cubic Cs₃(NH₃)₄F₃ (space group #220) was studied in ML-r2SCAN, where its energy of formation equals -1.0 eV per atom.

Ga-Ge metallic glass (18 at.% Ge, balance Ga) was studied in ML-r2SCAN+D3 (remark: a learned potential made the glass), where its estimated gap without tail states equals 1.7 eV.